These calculated values have been blurred a little, so none is exact.

Modelling beryllium substituted for germanium or silicon at the interface of Si0.5Ge0.5 grown on Si(110) (1.19×10¹⁴ per cm²) (remark: the alloy is an ordered stand-in) with approximate r²SCAN, one finds that the dopant segregation energy (interface minus Si bulk) is about -0.56 eV.
The value we adopt for the approximate HSE06 dopant energy at the interface relative to that in bulk Si0.75Ge0.25 of nitrogen substituted for germanium or silicon at the interface of Si0.75Ge0.25 grown on Si(110) (1.19×10¹⁴ per cm²) (remark: another sort of site lies lower; the alloy is an ordered stand-in) is about 0.0 eV.
Based on approximate r²SCAN, the dopant energy at the interface relative to that in bulk InP for the Mg-on-Ga or Mg-on-In substitutional defect at the interface of In0.5Ga0.5As on (001) InP (1.43×10¹⁴ per cm²) is estimated at -0.2 eV.
For an interfacial Mg impurity occupying the Al, Ga or In site in the In0.5Al0.5P-on-In0.5Ga0.5P(001) heterostructure (1.55×10¹⁴ per cm²), the dopant energy at the interface relative to that in bulk In0.5Ga0.5P expected from approximate r²SCAN is about 0.1 eV.
Turning to the Si-on-Ga or Si-on-In substitutional defect at the interface of In0.5Ga0.5As on (001) InP (1.43×10¹⁴ per cm²) (remark: another sort of site lies lower), the approximate HSE06 dopant energy at the interface relative to that in bulk In0.5Ga0.5As amounts to 0.03 eV.
The dopant segregation energy (interface minus Ge bulk) obtained with approximate r²SCAN for the Na interstitial at the interface between GaAs and the Ge(001) substrate (1.55×10¹⁴ per cm²) is about -0.1 eV.
